This document contains no calculations or measurements, only machine-learned estimates of what each named method would give. Some random noise has been added.

Result for an overlayer of Os(0001) on wurtzite-structured BeO(11-20) with oxygen at an areal density of 9.9 nm^-2 at the buried interface (remark: not checked against measurements), ML-r2SCAN meta-GGA level, relaxed separation work: 0.07 J/m2.
Within ML-HSE06 hybrid DFT, the interstitial-to-cluster binding energy for a cluster of three C substituted next to a vacancy in diamond-cubic Ge (Fd$\bar{3}$m) after capturing a single tungsten interstitial (remark: all defects neutral) comes to 4.94 eV.
For the (H<sub>F</sub>–As<sub>F</sub>) defect complex in CaF<sub>2</sub> (Fm-3m), we find the ML-HSE06 hybrid DFT binding energy (positive if they attract) (between neutral defects) to be 1.44 eV.
This section concerns P_Ca–Coᵢ in calcium fluoride (CaF₂) (Fm-3m), whose complex binding energy (energy cost of separating the pair) for neutral pair from neutral constituents in ML-HSE06 hybrid DFT is about 3.0 eV.
In the case of the In2ZnV complex in germanium (remark: all defects neutral), the total binding energy from ML-HSE06 hybrid DFT is 3.2 eV.
Evaluating the incremental interstitial binding energy for nitrogen at an interstitial site trapped by a vacancy decorated with four S on adjacent substitutional sites in diamond cubic Si (Fd-3m) (remark: all defects neutral) with ML-HSE06 hybrid DFT gives about -1.2 eV.
Here the binding energy E_b for neutral defects (energy cost of separating the pair) for interstitial Mn next to interstitial O in rutile TiO2 (P42/mnm) is given by ML-HSE06 hybrid DFT as 2.24 eV.
For reference, the ML-HSE06 hybrid DFT binding energy for neutral defects (positive = bound) for the (Pd(Mg) + V(O)) complex in magnesia (Fm-3m) is 3.7 eV.
Entry for the dopant-decorated vacancy Bi2ZnV in Si: ML-HSE06 hybrid DFT total complex binding energy (summed formation energies of the neutral constituents minus that of the neutral cluster) = about 5.6 eV.
Modelling the In(101)/rock salt-structured HfC(001) stack with 8.5 atoms of nitrogen per square nanometre between the layers (remark: not checked against measurements) with ML-r2SCAN meta-GGA, one finds that the work of separation (relaxed, with the impurity staying on whichever surface gives the lower energy) is 1.0 J/m2.
System: the Cd(Si)–Ba(Si) center in zircon (ZrSiO4); functional: ML-HSE06 hybrid DFT; pair binding energy for neutral pair from neutral constituents (> 0 is attractive): about 0.77 eV.
Result for a hydrogen atom occupying a germanium lattice site adjacent to the zinc interstitial (H<sub>Ge</sub>–Zn<sub>i</sub>) in zinc-blende SiGe (alloy in an ordered configuration), ML-HSE06 hybrid DFT level, binding energy (positive if they attract) (between neutral defects): 4.1 eV.
Density functional theory with ML-r2SCAN meta-GGA puts the bulk-to-interface transfer energy (dopant energy at the best interface site minus that in the semiconductor) for the Na_i defect located at the Si(110)/Zr5Ge3 boundary (remark: an idealized interface) at -1.1 eV.
